Within ML-r²SCAN with HSE06 band edges, At$_{\mathrm{i}}$ in K$_3$PTe$_3$At (Cm, No. 8) (in the growth that favours it most) (remark: further charges may be stable) is found to have a midgap formation energy of 1.22 eV. Within ML-r²SCAN+rVV10, a film of P2$_1$/c Mg$_3$P$_2$O$_8$(011) on Fm$\bar{3}$m ZrO$_2$(110) (remark: this method failed a lab check) is found to have an ideal work of separation (W$_{sep}$) of 1.09 J/m2.